Neural-network predictions (not simulated directly)

* intermetallic CuAuSn3 (010) (#2): ML-DFT (r2SCAN) surface energy 0.54 J/m²
* Sr5GeP2 (#19): ML-hybrid DFT (HSE06) estimated band gap 0.96 eV
* lithium iron hafnium oxide Li2FeHf3O8 (#212), (100) slab: ML-DFT (r2SCAN) ionization potential 3.18 eV
* intermetallic Al5Zn2Cu2Ni (#164): ML-DFT-PBEsol resistivity at 300 K 7.1 μΩ cm
* beryllium sulfide (110) [F-43m]/cesium chloride (110) [Fm-3m] stack, lattice match 3: ML-r2SCAN+rVV10 with HSE06 band edges valence offset (film less substrate) 1.19 eV
* titanium disilicide (010) [Cmcm]/gallium borate (10-14) [R-3c] interface: ML-r2SCAN+rVV10 (remark: this method failed a lab check) work of separation 1.59 J/m²
* Ba3Sc2WO9 (P63/mmc), (10-10) surface, from the bulk band edges: ML-hybrid DFT (HSE06) ionization potential 5.06 eV
* Hf5Si3 contact to aluminum nitride (0001): ML-r2SCAN with HSE06 band edges (remark: this method failed a lab check) electron barrier 2.03 eV